Machine-learning estimates, not calculations

{"compound": "alpha-quartz GeO2", "space_group": "P3121", "system": "C on Ge's site next to a vacancy of O", "method": "estimated hybrid DFT (HSE06)", "pairing energy for Fermi level at the host's own trapped hole's level (isolated defects minus complex) [eV]": 1.38}
{"compound": "ZnO", "space_group": "P6_3mc", "system": "diffusion of the Re_Zn-Vac_Zn complex, wurtzite, 2- charge state", "method": "surrogate DFT (r2SCAN)", "migration barrier [eV]": 1.53}
{"compound": "4H-SiC", "space_group": "P63mc", "system": "C on Si's site next to Ge on C's site", "method": "ML-hybrid DFT (HSE06)", "pairing energy for C_Si^× + Ge_C^× ⇌ (C_Si-Ge_C)^× (isolated defects minus complex) [eV]": 1.46}
{"compound": "2H-AlN", "system": "N_Al–Mg_Al complex", "method": "surrogate hybrid DFT (HSE06)", "pairing energy for Mg_Al′ + N_Al^•• ⇌ (Mg_Al-N_Al)^• (isolated defects minus complex) [eV]": 1.51}